These calculated values have been blurred a little, so none is exact

With approximate HSE06, we obtain for the zirconium-vacancy pair (Zr_Hf–V_O) in m-HfO₂ an E(+1/0) - E_VBM of 3.7 eV.
With approximate HSE06, we obtain for the vacancy-hydrogen pair (V_N–Hᵢ) in c-BN (remark: the atom fills the vacancy; v_N–H_i can rearrange into a lower defect) an E(+2/+1) - E_VBM of 3.15 eV.
Calculations on Al on Ga's site next to Ca on Ga's site in beta-Ga2O3 (C2/m) with approximate HSE06 yield an E(0/-1) - E_VBM of 0.5 eV.
With approximate HSE06, we obtain for the nitrogen-scandium pair (N_O–Sc_Zr) in baddeleyite (ZrO₂) (remark: N_O–Sc_Zr(+4) may not be converged; the host may rearrange around N_O–Sc_Zr(+3)) an E(+4/+3) - E_VBM of 0.75 eV.
With approximate HSE06, we obtain for magnesium incorporated on the silicon sublattice (Mg_Si) in β-Si₃N₄ (P6₃/m, #176) an E(-1/-2) - E_VBM of 1.25 eV.
With approximate HSE06, we obtain for the carbon-molybdenum pair (C_O–Mo_In) in cubic In₂O₃ (remark: C_O–Mo_In(+6) has rearranged away from the named sites; C_O–Mo_In(+6) may not be converged; the host may rearrange around C_O–Mo_In(+6); a level of C_O–Mo_In may be missing) an E(+6/+3) - E_VBM of 1.77 eV.
Calculations on N on O's site in ZrSiO4 (I41/amd) with approximate HSE06 yield an E(+1/0) - E_VBM of 1.02 eV.
Calculations on the phosphorus-titanium pair (P_Si–Ti_Hf) in hafnon (HfSiO₄) with approximate HSE06 yield an E(0/-1) - E_VBM of 5.36 eV.
Calculations on carbon incorporated on the sulfur sublattice (C_S) in 2H-MoS₂ with approximate HSE06 yield an E(0/-1) - E_VBM of 0.72 eV.
Calculations on C on Si's site next to Mg on Si's site in 4H-SiC (P63mc) with approximate HSE06 yield an E(-1/-2) - E_VBM of 1.3 eV.
With approximate HSE06, we obtain for the gallium-yttrium pair (Ga_Al–Y_Al) in α-Al₂O₃ an E(+1/0) - E_VBM of 0.01 eV.
With approximate HSE06, we obtain for the zinc-oxygen pair (Zn_Si–Oᵢ) in diamond cubic Si (Fd3̄m, #227) an E(0/-1) - E_VBM of 1.22 eV.